HfZrSiLaOx glass (Hf:Zr:Si:La = 46:37:9:8) was studied in ML-r2SCAN with HSE06's shift (remark: a learned potential made the glass; this method failed a lab check), where its predicted Tauc gap equals 5.35 eV.
TaPAlOx glass (Ta:P:Al = 74:20:6) was studied in ML-r2SCAN with HSE06's shift (remark: a learned potential made the glass; this method failed a lab check), where its predicted Tauc gap equals 4.77 eV.
Within ML-r2SCAN with HSE06's shift, ZrZnHfTaOx glass (Zr:Zn:Hf:Ta = 65:18:10:7) (remark: a learned potential made the glass; this method failed a lab check) is found to have a predicted Tauc gap of 5.01 eV.
Within ML-r2SCAN with HSE06's shift, GeZrSnBiOx glass (Ge:Zr:Sn:Bi = 52:30:13:5) (remark: a learned potential made the glass; this method failed a lab check) is found to have a predicted Tauc gap of 4.51 eV.
Within ML-r2SCAN with HSE06's shift, BPbOx glass (B:Pb = 59:41) (remark: a learned potential made the glass; this method failed a lab check) is found to have a predicted Tauc gap of 3.95 eV.
amorphous W41Al35Hf13Si11 oxide was studied in ML-r2SCAN with HSE06's shift (remark: a learned potential made the glass; this method failed a lab check), where its predicted Tauc gap equals 4.34 eV.
AlYZrOx glass (Al:Y:Zr = 73:15:12) was studied in ML-r2SCAN with HSE06's shift (remark: a learned potential made the glass; this method failed a lab check), where its predicted Tauc gap equals 5.69 eV.
amorphous Si48Al34P18 oxynitride with 37% N was studied in ML-r2SCAN with HSE06's shift (remark: a learned potential made the glass; this method failed a lab check), where its predicted Tauc gap equals 5.47 eV.
amorphous Sn66Zr34 oxide was studied in ML-r2SCAN with HSE06's shift (remark: a learned potential made the glass; this method failed a lab check), where its predicted Tauc gap equals 3.31 eV.
Within ML-r2SCAN with HSE06's shift, amorphous Hf74Nb13Ti13 oxide (remark: a learned potential made the glass; this method failed a lab check) is found to have a predicted Tauc gap of 4.27 eV.
Within ML-r2SCAN with HSE06's shift, amorphous Ge32Sb17Ga17Se34 (remark: a learned potential made the glass; this method failed a lab check) is found to have a predicted Tauc gap of 0.59 eV.
Within ML-r2SCAN with HSE06's shift, amorphous Cu65P35 oxide (remark: a learned potential made the glass; this method failed a lab check) is found to have a predicted Tauc gap of 3.98 eV.